Rough figures, taken from calculations and perturbed at random.

With exchange and correlation described by approximate r²SCAN, the energy of segregation to the interface from within InP for the hydrogen interstitial at the interface between In<sub>0.5</sub>Ga<sub>0.5</sub>As and the InP(001) substrate (1.43·10¹⁴ at./cm²) is 0.0 eV.
Going by approximate HSE06, the energy of segregation to the interface from within In<sub>0.5</sub>Ga<sub>0.5</sub>P for the fluorine interstitial at the interface between In<sub>0.5</sub>Ga<sub>0.5</sub>P and the GaAs(001) substrate (1.56·10¹⁴ at./cm²) should be -0.34 eV.
Estimated energy of segregation to the interface from within GaSb for Mg in place of Ga at the interface of InAs on GaSb(001) (1.33×10¹⁴ per cm²) (approximate r²SCAN): about -0.03 eV.
Approximate HSE06 predicts the energy of segregation to the interface from within InP for B in place of Al or In at the interface of In0.5Al0.5As on InP(001) (1.43×10¹⁴ per cm²) to be about -0.02 eV.
In the approximate r²SCAN description of Br (interstitial) at the boundary between the Si<sub>0.5</sub>Ge<sub>0.5</sub> layer and the underlying Ge(001) (0.78·10¹⁴ at./cm²) (remark: the alloy is an ordered stand-in), the E(impurity at interface) − E(impurity in bulk Ge) is -0.2 eV.
If approximate r²SCAN is used for Be in place of Al or Ga at the interface of AlAs on GaAs(001) (0.78×10¹⁴ per cm²), the resulting energy of segregation to the interface from within AlAs is about -0.33 eV.
Approximate r²SCAN predicts the E(impurity at interface) − E(impurity in bulk Ge) for interstitial bromine at the interface of germanium grown on (111)-oriented silicon (1.95·10¹⁴ at./cm²) (remark: another sort of site lies lower) to be 0.09 eV.
If approximate HSE06 is used for the fluorine interstitial at the interface between Al<sub>0.5</sub>Ga<sub>0.5</sub>As and the GaAs(001) substrate (1.56·10¹⁴ at./cm²), the resulting energy of segregation to the interface from within Al<sub>0.5</sub>Ga<sub>0.5</sub>As is about -0.1 eV.
If you need the energy of segregation to the interface from within Si<sub>0.75</sub>Ge<sub>0.25</sub> for the Si<sub>0.75</sub>Ge<sub>0.25</sub>/Si(110) heterostructure with an interfacial Ge or Si atom replaced by Mg (1.19·10¹⁴ at./cm²) (remark: another sort of site lies lower; the alloy is an ordered stand-in), approximate HSE06 gives 0.01 eV.
The predicted E(impurity at interface) − E(impurity in bulk Ge) for nitrogen substituted for germanium or silicon at the interface of Ge grown on Si(110) (1.59·10¹⁴ at./cm²) (remark: another sort of site lies lower), using approximate HSE06, is -0.60 eV.
Here the energy of segregation to the interface from within Si<sub>0.5</sub>Ge<sub>0.5</sub> for B in place of Ge or Si at the interface of Si0.5Ge0.5 on Si(111) (1.95×10¹⁴ per cm²) (remark: the alloy is an ordered stand-in) is given by approximate r²SCAN as 0.2 eV.
Checked the approximate HSE06 energy of segregation to the interface from within GaAs for Be substituting for Ga or In at the In<sub>0.25</sub>Ga<sub>0.75</sub>As/GaAs(001) interface (1.56·10¹⁴ at./cm²) and got -0.1 eV.
For the Si<sub>0.75</sub>Ge<sub>0.25</sub>/Si(001) heterostructure with an interfacial Ge or Si atom replaced by Al (1.69·10¹⁴ at./cm²) (remark: the alloy is an ordered stand-in), we find the approximate r²SCAN energy of segregation to the interface from within Si<sub>0.75</sub>Ge<sub>0.25</sub> to be 0.0 eV.
The approximate HSE06 prediction for the energy of segregation to the interface from within Si<sub>0.75</sub>Ge<sub>0.25</sub> of the Si<sub>0.75</sub>Ge<sub>0.25</sub>/Si(110) heterostructure with an interfacial Ge or Si atom replaced by Be (1.19·10¹⁴ at./cm²) (remark: the alloy is an ordered stand-in) is about 0.05 eV.
